Q: What does ML-DFT (r2SCAN) give for a neutral iron vacancy defect in Fe4 P12 Sc1 (space group No. 204) (Fe-rich)?
A: The defect formation energy is 3.07 eV.

Q: What does ML-r²SCAN+rVV10 give for a neutral selenium vacancy defect in Mg1 Se8 Zr4 (space group No. 12) (Se-rich)?
A: The defect formation energy is 3.74 eV.

Q: What does ML-r²SCAN+rVV10 give for a neutral tellurium vacancy defect in Ge4 Se3 Te1 (space group No. 160) (Te-rich)?
A: The defect formation energy is 1.59 eV.

Task: estimate the ML-r²SCAN+rVV10 result for a neutral tin vacancy defect in Au2 Cs1 Sn2 (space group No. 11) (Sn-rich).
Answer: defect formation energy 0.92 eV

Q: What does ML-DFT (r2SCAN) give for a neutral sodium vacancy defect in Au2 Na1 Si1 (space group No. 62) (Na-rich)?
A: The defect formation energy is 1.55 eV.

Q: What does ML-DFT (r2SCAN) give for a neutral lithium vacancy defect in As1 K2 Li1 O4 (space group No. 4) (Li-rich)?
A: The defect formation energy is 5.38 eV.

Q: What does ML-DFT (r2SCAN) give for a neutral Cu vacancy in SrYCuS3 (space group Cmcm) (Cu-rich)?
A: The defect formation energy is 0.88 eV.

Q: What does ML-DFT (r2SCAN) give for a neutral iridium vacancy defect in Co1 Fe1 Ir1 V1 (space group No. 189) (Ir-rich)?
A: The defect formation energy is 2.96 eV.

Task: estimate the ML-r²SCAN+rVV10 result for a neutral sulfur vacancy defect in Ge1 S3 Te1 (space group No. 38) (S-rich).
Answer: defect formation energy 0.59 eV

Q: What does ML-r²SCAN+U give for a neutral Ti vacancy in ZnTi3O8 (space group Iba2) (Ti-rich)?
A: The defect formation energy is 12.67 eV.

Q: What does ML-DFT (r2SCAN) give for a neutral aluminum vacancy defect in Al1 Rh3 Sc4 (space group No. 166) (Al-rich)?
A: The defect formation energy is 1.31 eV.

Q: What does ML-DFT (r2SCAN) give for a neutral nickel vacancy defect in Ni1 O2 Rh1 Sr1 (space group No. 129) (Ni-rich)?
A: The defect formation energy is 0.22 eV.

Q: What does ML-DFT (r2SCAN) give for a neutral Nb vacancy in Nb3Al (space group Pm-3n) (Nb-rich)?
A: The defect formation energy is 2.21 eV.

Q: What does ML-DFT (r2SCAN) give for a neutral scandium vacancy defect in In2 Pd2 Sc1 (space group No. 59) (Sc-rich)?
A: The defect formation energy is 2.67 eV.

Task: estimate the ML-DFT (r2SCAN) result for a neutral selenium vacancy defect in As1 Se4 Y5 (space group No. 12) (Se-rich).
Answer: defect formation energy 4.38 eV

Q: What does ML-r²SCAN+rVV10 give for a neutral Te vacancy in KBiTeS (space group P21/c) (Te-rich)?
A: The defect formation energy is 1.99 eV.

Task: estimate the ML-DFT (r2SCAN) result for a neutral calcium vacancy defect in Ca1 Ir6 (space group No. 15) (Ca-rich).
Answer: defect formation energy 4.31 eV

Q: What does ML-DFT (r2SCAN) give for a neutral germanium vacancy defect in As2 Ge1 Sb2 Si1 (space group No. 62) (Ge-rich)?
A: The defect formation energy is 1.58 eV.

Task: estimate the ML-DFT (r2SCAN) result for a neutral sodium vacancy defect in Na2 Pb1 S2 (space group No. 139) (Na-rich).
Answer: defect formation energy 2.78 eV

Task: estimate the ML-r²SCANh result for a neutral sodium vacancy defect in Cu2 Na2 S8 Zr3 (space group No. 12) (Na-rich).
Answer: defect formation energy 2.80 eV

Q: What does ML-DFT (r2SCAN) give for a neutral silver vacancy defect in Ag1 As2 Cs5 (space group No. 194) (Ag-rich)?
A: The defect formation energy is 1.11 eV.

Task: estimate the ML-DFT (r2SCAN) result for a neutral iridium vacancy defect in Ga12 Ir13 Si16 (space group No. 221) (Ir-rich).
Answer: defect formation energy -0.04 eV

Task: estimate the ML-DFT (r2SCAN) result for a neutral zinc vacancy defect in As3 La1 Zn3 (space group No. 194) (Zn-rich).
Answer: defect formation energy 1.01 eV

Q: What does ML-DFT (r2SCAN) give for a neutral yttrium vacancy defect in Ge1 Ni3 Y4 (space group No. 25) (Y-rich)?
A: The defect formation energy is 2.93 eV.

Task: estimate the ML-DFT (r2SCAN) result for a neutral yttrium vacancy defect in Al1 Ge1 Y1 (space group No. 109) (Y-rich).
Answer: defect formation energy 3.09 eV

Q: What does ML-DFT (r2SCAN) give for a neutral O vacancy in KCeO2 (space group R-3m) (O-rich)?
A: The defect formation energy is 6.87 eV.

Q: What does ML-r²SCAN+rVV10 give for a neutral Ge vacancy in Ge4Te3S (space group R3m) (Ge-rich)?
A: The defect formation energy is -0.15 eV.

Task: estimate the ML-DFT (r2SCAN) result for a neutral nitrogen vacancy defect in Ca2 Mg1 N1 (space group No. 166) (N-rich).
Answer: defect formation energy 2.76 eV

Task: estimate the ML-DFT (r2SCAN) result for a neutral Al vacancy in Al4FeCo (space group Fddd) (Al-rich).
Answer: defect formation energy 1.88 eV

Task: estimate the ML-DFT (r2SCAN) result for a neutral vanadium vacancy defect in B3 Pt1 V1 (space group No. 63) (V-rich).
Answer: defect formation energy 2.15 eV

Task: estimate the ML-DFT (r2SCAN) result for a neutral boron vacancy defect in B1 Pt2 (space group No. 141) (B-rich).
Answer: defect formation energy 0.01 eV

Q: What does ML-DFT (r2SCAN) give for a neutral chromium vacancy defect in Cd1 Cr3 N1 (space group No. 115) (Cr-rich)?
A: The defect formation energy is 0.90 eV.